FeHfO6Sb (P4_2nm)
functional: ML-r2SCAN+U shifted to the HSE06 gap
n_c(589 nm): 2.18

InLuS3 (Ama2)
functional: ML-r2SCAN+rVV10 shifted to the HSE06 gap
n_c(589 nm): 2.51

CaTa2O3(PO4)2 (R-3m)
functional: ML-r2SCAN shifted to the HSE06 gap
n_c(589 nm): 1.89

CdRb2SiTe4 (I-42m)
functional: ML-r2SCAN+rVV10 shifted to the HSE06 gap
n_c(589 nm): 2.95

MgCuF5 (P-6m2)
functional: ML-r2SCAN shifted to the HSE06 gap
n_c(589 nm): 1.75

CoCsO (Cmcm)
functional: ML-r2SCAN+rVV10 shifted to the HSE06 gap
n_c(589 nm): 2.61

K3Sb3Sc2Se7Te2 (Pna2_1)
functional: ML-r2SCAN shifted to the HSE06 gap
n_c(589 nm): 3.66

AuCaTe3Y (Cmcm)
functional: ML-r2SCAN+rVV10 shifted to the HSE06 gap
n_c(589 nm): 3.83

Ca7FeBr12 (R-3)
functional: ML-r2SCAN+rVV10 shifted to the HSE06 gap
n_c(589 nm): 1.84

F4MnZn (P2_1/c)
functional: ML-r2SCAN+U+rVV10 shifted to the HSE06 gap
n_c(589 nm): 1.52

Na3In3NF15 (P4/mmm)
functional: ML-r2SCAN shifted to the HSE06 gap
n_c(589 nm): 1.40

Ca5Cl19Fr3K3Rb3 (P2_1)
functional: ML-r2SCAN shifted to the HSE06 gap + SOC
n_c(589 nm): 1.64

H12N6Na4Zn (Fdd2)
functional: ML-r2SCAN shifted to the HSE06 gap
n_c(589 nm): 1.63

O4PaRb3 (Fmmm)
functional: ML-r2SCAN shifted to the HSE06 gap
n_c(589 nm): 1.81

As2Fe2O9Sr (Pnma)
functional: ML-r2SCAN+U shifted to the HSE06 gap
n_c(589 nm): 1.93

ErF18Mo3Sc2 (R-3)
functional: ML-r2SCAN+U shifted to the HSE06 gap
n_c(589 nm): 1.55

BaCu3GaS4 (P3_221)
functional: ML-r2SCAN shifted to the HSE06 gap
n_c(589 nm): 2.79

SrY6Np2Tl8Se3S16 (P21/m)
functional: ML-r2SCAN+rVV10 shifted to the HSE06 gap
n_c(589 nm): 2.82

InSSi4 (R-3m)
functional: ML-r2SCAN shifted to the HSE06 gap
n_c(589 nm): 3.73

O8Pd3Sr2 (R-3m)
functional: ML-r2SCAN shifted to the HSE06 gap
n_c(589 nm): 2.45

CaBIO6 (P-31c)
functional: ML-r2SCAN shifted to the HSE06 gap
n_c(589 nm): 1.75

Mn2TiSeO8 (Pmmn)
functional: ML-r2SCAN+U shifted to the HSE06 gap
n_c(589 nm): 2.32

Br2Cl7CsInSbSn2 (P-1)
functional: ML-r2SCAN+rVV10 shifted to the HSE06 gap
n_c(589 nm): 2.26

K3MoO8V2 (P-3m1)
functional: ML-r2SCAN+U shifted to the HSE06 gap
n_c(589 nm): 2.22